ML-DFT-r2SCAN predicts that ZnCoAs in Pnma, #62 (remark: without LO-TO splitting) has a top optical phonon of 287 cm-1.
ML-DFT-r2SCAN gives KNa2Be6(BO3)5 in C2, #5 (remark: without LO-TO splitting) a top optical phonon of 1450 cm-1.
ML-DFT-HSE06 predicts that La2FeC6 in R-3m (remark: without LO-TO splitting) has a top optical phonon of 1764 cm-1.
ML-HSEsol predicts that RaPbZr2S6 in Pmn21, #31 (remark: without LO-TO splitting) has a top optical phonon of 400 cm-1.
ML-PBE0 predicts that NaCeTiTlO6 in P-1, #2 (remark: without LO-TO splitting) has a top optical phonon of 748 cm-1.
ML-r2SCAN+rVV10 gives InPSe2S2 in P1 (remark: without LO-TO splitting) a top optical phonon of 531 cm-1.
ML-DFT-r2SCAN predicts that LaNi in Pm-3m (remark: without LO-TO splitting) has a top optical phonon of 108 cm-1.
ML-r2SCANh gives AsMg2SbTe4 in I-42m (remark: without LO-TO splitting) a top optical phonon of 245 cm-1.
ML-r2SCAN+rVV10 predicts that PtAs2Te2S2 in C2/m (remark: without LO-TO splitting) has a top optical phonon of 335 cm-1.
ML-r2SCAN0 gives La4TiO4Se4 in C2/m (remark: without LO-TO splitting) a top optical phonon of 596 cm-1.
ML-DFT-r2SCAN predicts that La3O3Se in R-3, #148 (remark: without LO-TO splitting) has a top optical phonon of 420 cm-1.
ML-r2SCAN+rVV10 gives Sr2Pt in R-3m, #166 (remark: without LO-TO splitting) a top optical phonon of 130 cm-1.
ML-DFT-r2SCAN predicts that Ti7SiC8 in Fm-3m (remark: without LO-TO splitting) has a top optical phonon of 746 cm-1.
ML-DFT-r2SCAN predicts that BaLaSbO5 in P-1, #2 (remark: without LO-TO splitting) has a top optical phonon of 719 cm-1.
ML-DFT-r2SCAN gives CuZn3O(PO4)2 in C2/m, #12 (remark: without LO-TO splitting) a top optical phonon of 1134 cm-1.
ML-DFT-r2SCAN predicts that NdLiO2 in P63/mmc (remark: without LO-TO splitting) has a top optical phonon of 631 cm-1.
ML-DFT-r2SCAN predicts that Cs2MgTiMo4O16 in P-1, #2 (remark: without LO-TO splitting) has a top optical phonon of 982 cm-1.
ML-HSE06+D3 predicts that Zn4In4Te3P4S in R3m, #160 (remark: without LO-TO splitting) has a top optical phonon of 360 cm-1.
ML-r2SCAN+U predicts that Na3Fe2AlO6 in Pna21, #33 (remark: without LO-TO splitting) has a top optical phonon of 834 cm-1.
ML-DFT-r2SCAN gives Hg4Ga6O12Se in I-43m, #217 (remark: without LO-TO splitting) a top optical phonon of 780 cm-1.
ML-PBE0 predicts that Ac2BeO4 in Cmce, #64 (remark: without LO-TO splitting) has a top optical phonon of 816 cm-1.
ML-DFT-r2SCAN gives K3Li3Mg2CdO6 in C2/m (remark: without LO-TO splitting) a top optical phonon of 635 cm-1.
ML-r2SCAN+U gives Ti2Nb2Zn4O9 in Pma2, #28 (remark: without LO-TO splitting) a top optical phonon of 742 cm-1.
ML-PBEsol+U gives H10C15ClOF in P-1, #2 (remark: without LO-TO splitting) a top optical phonon of 3172 cm-1.
ML-DFT-r2SCAN gives ZrSc5Co4As5 in P42/mnm, #136 (remark: without LO-TO splitting) a top optical phonon of 312 cm-1.
ML-DFT-r2SCAN predicts that LiRhS2 in P3m1, #156 (remark: without LO-TO splitting) has a top optical phonon of 408 cm-1.
ML-r2SCAN+rVV10 predicts that K16ScAg8Bi7Cl48 in P-1, #2 (remark: without LO-TO splitting) has a top optical phonon of 287 cm-1.
ML-r2SCAN+U gives Ge2TaSbO8 in P1, #1 (remark: without LO-TO splitting) a top optical phonon of 968 cm-1.
ML-DFT-r2SCAN gives MgSiWO6 in R3, #146 (remark: without LO-TO splitting) a top optical phonon of 921 cm-1.
ML-r2SCANh gives Fe7YO6 in R3, #146 (remark: without LO-TO splitting) a top optical phonon of 609 cm-1.
ML-DFT-r2SCAN predicts that Cu2SiO4 in P-3m1, #164 (remark: without LO-TO splitting) has a top optical phonon of 1031 cm-1.
ML-r2SCAN+rVV10 gives BaZnSn2S6 in C2/c (remark: without LO-TO splitting) a top optical phonon of 401 cm-1.